Approximate values from a learned model for real and hypothetical materials (not first-principles results).

compound & space group & case & functional & remark & charge-state transition level (0/−) referenced to the VBM [eV] \\
\hline
C$_{6}$H$_{3}$Cl$_{2}$OAl & C2/c & missing H atom & ML-hybrid DFT (HSE06) & further charges may be stable & 3.37 \\